Surrogate-model predictions

- film of tetragonal WSi2(101) on orthorhombic HfSi2(001): estimated r²SCAN+rVV10 work of separation 2.87 J/m²
- Fd-3m LaRu2(110) on P4/nmm BiOF(001): estimated r²SCAN+rVV10 (remark: this method failed a lab check: work of separation) work of separation 1.4 J/m²